Surrogate-model predictions

crystal  method  remark  result
AuSn(10-11)/Pb(111)  ML-predicted r2SCAN+rVV10  -  interface separation energy 1.33 J/m²
PtCoO2(01-12)/B6P(10-11)  ML-predicted r2SCAN+rVV10  this method failed a lab check: work of separation  interface separation energy 2.9 J/m²
Pm-3m ScPt3(111) on R-3 La4Ti3O12(0001)  ML-predicted r2SCAN+rVV10  this method failed a lab check: work of separation  interface separation energy 1.84 J/m²
Pm-3m SrTl(100) on Fm-3m LiCl(100)  ML-predicted r2SCAN+rVV10  this method failed a lab check: work of separation  interface separation energy 0.43 J/m²
CoSn(10-10)/KDyS2(0001)  ML-predicted r2SCAN+rVV10  this method failed a lab check: work of separation  interface separation energy 0.32 J/m²
V(110)/orthorhombic perovskite-type YAlO3(010)  ML-predicted r2SCAN+rVV10  this method failed a lab check: a work of adhesion's change between two substrates  work of interfacial separation per unit area 3.09 J/m²
VB2(10-12)/LaSF(001)  ML-predicted r2SCAN+rVV10  this method failed a lab check: work of separation  interface separation energy 1.83 J/m²
I41/amd In2S3(001) on F-43m ZnS(100)  ML-predicted r2SCAN+rVV10  -  interface separation energy 0.92 J/m²
Ba2Nb5O9(001)/SrF2(110)  ML-predicted r2SCAN+rVV10  this method failed a lab check: work of separation  interface separation energy 0.93 J/m²
YPd3(100)/Cu3TaTe4(100)  ML-predicted r2SCAN+rVV10  this method failed a lab check: work of separation  interface separation energy 1.76 J/m²
VRh3(100)/Sr3P4(110)  ML-predicted r2SCAN+rVV10  this method failed a lab check: work of separation  interface separation energy 2.64 J/m²
TiSb2(110)/MoP(0001)  ML-predicted r2SCAN+rVV10  -  interface separation energy 3.77 J/m²
Mg2PN3(100)/AlAs(100)  ML-predicted r2SCAN+rVV10  -  interface separation energy 1.32 J/m²
MgBr2(0001)/BeTe(111)B  ML-predicted r2SCAN+rVV10  -  interface separation energy 0.19 J/m²
P6322 Ni3N(0001) on Fm-3m PbTe(111)  ML-predicted r2SCAN+rVV10  this method failed a lab check: work of separation  interface separation energy 1.71 J/m²
P63mc CdS(11-20) on Cmcm CaSO4(010)  ML-predicted r2SCAN+rVV10  -  interface separation energy 0.51 J/m²
KSmS2(0001)/Na3P(0001)  ML-predicted r2SCAN+rVV10  -  interface separation energy 0.58 J/m²
Mo5Ge3(100)/Fe2B(001)  ML-predicted r2SCAN+rVV10  -  interface separation energy 3.5 J/m²
Ir(110)/CrB4(101)  ML-predicted r2SCAN+rVV10  -  interface separation energy 4.57 J/m²
V(100)/TaSi2(10-11)  ML-predicted r2SCAN+rVV10  -  interface separation energy 4.7 J/m²
WSi2(110)/KYS2(10-14)  ML-predicted r2SCAN+rVV10  this method failed a lab check: work of separation  interface separation energy 1.1 J/m²
Sr2Sn(001)/MnO2(101)  ML-predicted r2SCAN+rVV10  -  interface separation energy 2.56 J/m²
Cu2ZnGeS4(110)/InP(110)  ML-predicted r2SCAN+rVV10  -  interface separation energy 0.82 J/m²
YB12(110)/ZrW2(100)  ML-predicted r2SCAN+rVV10  -  interface separation energy 5.29 J/m²
ZrW2(111)/GdAlO3(110)  ML-predicted r2SCAN+rVV10  this method failed a lab check: work of separation  interface separation energy 2.49 J/m²
I-42d ZnGeAs2(110) on Fm-3m CdF2(110)  ML-predicted r2SCAN+rVV10  -  interface separation energy 1.16 J/m²
Co2Si(100)/SrZrN2(10-14)  ML-predicted r2SCAN+rVV10  this method failed a lab check: work of separation  interface separation energy 3.12 J/m²
Ta2C(0001)/cubic GeTe(111)  ML-predicted r2SCAN+rVV10  this method failed a lab check: work of separation  interface separation energy 2.88 J/m²
TiSi2(111) [Fddd]/VP(10-10)  ML-predicted r2SCAN+rVV10  -  interface separation energy 2.44 J/m²
CoSi(100)/NdOBr(001)  ML-predicted r2SCAN+rVV10  this method failed a lab check: work of separation  interface separation energy 0.35 J/m²
Mo2GaC(0001)/Ti(10-11)  ML-predicted r2SCAN+rVV10  -  interface separation energy 5.56 J/m²
TaSi2(0001)/Pb(100)  ML-predicted r2SCAN+rVV10  -  interface separation energy 1.61 J/m²